Rough figures, taken from calculations and perturbed at random

According to approximate DFT-HSE06, a C_N-P_Si pair in beta-Si3N4 has a (0/2−) charge transition level above the VBM of 4.65 eV.
At the approximate DFT-HSE06 level, a N_C-V_C pair in 3C-SiC shows a (2+/+) charge transition level above the VBM of 0.9 eV.
At the approximate DFT-HSE06 level, a S_O-W_Hf pair in baddeleyite-type HfO2 (remark: a level of S_O–W_Hf may be missing) shows a (2+/+) charge transition level above the VBM of 2.72 eV.
According to approximate DFT-HSE06, C on O's site next to interstitial K in α-quartz SiO2 (P3221) has a (0/−) charge transition level above the VBM of 4.53 eV.
At the approximate DFT-HSE06 level, an Y_Ca-V_F pair in fluorite CaF2 (remark: at or just beyond a band edge in HSE06) shows a (−/2−) charge transition level above the VBM of 8.84 eV.
At the approximate DFT-HSE06 level, the point defect V_O in HfZrO4 (Pc, monoclinic) (alloy with ordered site occupancy) shows a (−/2−) charge transition level above the VBM of 4.92 eV.
According to approximate DFT-HSE06, N on O's site next to Ta on Zr's site in monoclinic ZrO2 (P21/c) has a (0/−) charge transition level above the VBM of 5.29 eV.
According to approximate DFT-HSE06, a S_N-H_i pair in zinc-blende BN (remark: S_N–H_i(+2) is lower with its parts further apart) has a (2+/0) charge transition level above the VBM of 2.94 eV.
At the approximate DFT-HSE06 level, a Cd_Ga-P_N pair in hexagonal GaN (remark: Cd_Ga–P_N(+5) can rearrange into a lower defect; Cd_Ga–P_N(+5) may not be converged; Cd_Ga–P_N(+4) can rearrange into a lower defect; Cd_Ga–P_N(+4) may not be converged; Cd_Ga–P_N can rearrange into a lower defect) shows a (5+/4+) charge transition level above the VBM of 0.44 eV.
According to approximate DFT-HSE06, a Zn_Al-V_N pair in 2H-AlN has a (0/−) charge transition level above the VBM of 5.24 eV.
According to approximate DFT-HSE06, a vacancy of Zr next to interstitial H in ZrSiO4 (I41/amd) has a (−/3−) charge transition level above the VBM of 1.82 eV.
According to approximate DFT-HSE06, an Al_C-Si_C pair in cubic diamond (C) has a (0/−) charge transition level above the VBM of 2.84 eV.